# Neural-network predictions for known or invented materials

ordered Zn<sub>0.5</sub>Mg<sub>1.5</sub>Pb in Pn-3m, (221) surface plane by ML-r²SCAN → E<sub>surf</sub> 0.50 J m-2
Au<sub>8</sub>Ti in P6/mmm, (10-11) surface plane by ML-r²SCAN → E<sub>surf</sub> 1.03 J m-2
Ni<sub>3</sub>PdLa in I4mm, (100) surface plane by ML-r²SCAN → E<sub>surf</sub> 1.51 J m-2
WTi<sub>3</sub>Si<sub>4</sub>As<sub>4</sub> in P4mm, (110) surface plane by ML-r²SCAN → E<sub>surf</sub> 1.48 J m-2
Hg<sub>2</sub>In<sub>4</sub>Al<sub>2</sub>Mg<sub>4</sub>S<sub>15</sub> in P6<sub>3</sub>mc, (10-10) surface plane by ML-r²SCAN+rVV10 → E<sub>surf</sub> 0.63 J m-2
ZnFeTa<sub>2</sub> in Fm-3m, (210) surface plane by ML-r²SCAN → E<sub>surf</sub> 2.33 J m-2
YSb<sub>3</sub>Se<sub>4</sub>Br<sub>4</sub> in Pm, (100) surface plane by ML-r²SCAN → E<sub>surf</sub> 0.10 J m-2
Al<sub>3</sub>Sr<sub>3</sub>P<sub>5</sub> in P-1, (21-2) surface plane by ML-r²SCAN → E<sub>surf</sub> 0.65 J m-2
Al<sub>2</sub>Ga<sub>3</sub>Cu<sub>5</sub>Te<sub>9</sub>O in C2, (11-1) surface plane by ML-r²SCAN → E<sub>surf</sub> 0.37 J m-2
Hg<sub>2</sub>CuS<sub>3</sub> in Imm2, (130) surface plane by ML-r²SCAN+rVV10 → E<sub>surf</sub> 0.46 J m-2
Sc2Ge3P3 in P4mm, (110) surface by ML-r²SCAN → E<sub>surf</sub> 0.78 J m-2
LaLiS<sub>2</sub> in P4<sub>2</sub>/mcm, (111) surface plane by ML-r²SCAN+rVV10 → E<sub>surf</sub> 0.69 J m-2